| Formula | Space group | Case | Functional | Remark | Result |
|---|---|---|---|---|---|
| Ga3PtN | P-3m1, trigonal | - | ML-r2SCAN meta-GGA | - | plasma frequency ωp 5.24 eV |
| CaIn2As2Te | P3m1 | (11-20) surface | ML-r2SCAN+rVV10 | - | IP 4.87 eV |
| SnZn2S3 | Imm2, orthorhombic | (051)-oriented surface, from the bulk band edges | ML-r2SCAN meta-GGA | - | IP 5.32 eV |
| Sc5Y3N8 | R-3m, rhombohedral | - | ML-r2SCAN+rVV10 | - | formation energy from the elements -2.11 eV atom⁻¹ |
| In0.5Ga0.5As0.5P0.5/AlxGa1−xAs (x = 0.875) interface on In0.25Ga0.75As(001) | - | - | ML-HSE06 + SOC | this method failed a lab check | valence band offset (In0.5Ga0.5As0.5P0.5 relative to Al0.875Ga0.125As) 0.23 eV |
| glassy Se0.44Sb0.26Ge0.16Te0.14 | - | - | ML-HSE06 hybrid DFT | a learned potential made the glass | predicted gap without tail states 1.74 eV |
| Ge3As4O12 | I-43d, cubic | evaluated at temperature T = 300 K | ML-r2SCAN meta-GGA | - | phonon thermal conductivity of the isotopically pure crystal 2.25 W/mK |
| Co(0001)/CaWO4(001) | - | - | ML-r2SCAN+rVV10 with HSE06 band edges | - | Schottky barrier to the conduction band 1.36 eV |
| ε-GaSe(0001) covered by ThGe(100) | - | - | ML-r2SCAN+rVV10 | this method failed a lab check | interfacial work of separation 0.39 J/m2 |
| RaF2(111) covered by BiOCl(001) | - | - | ML-r2SCAN+rVV10 | this method failed a lab check | interfacial work of separation 0.27 J/m2 |
| Cs4PbI6 | R-3c, rhombohedral | Cs/Pb site exchange, charge: 0 | ML-r2SCAN+rVV10 | - | energy cost of swapping two nearby atoms 0.91 eV |
| Co(0001)/MgSiN2(100) | - | - | ML-r2SCAN+rVV10 with HSE06 band edges | - | Schottky barrier to the conduction band 3.14 eV |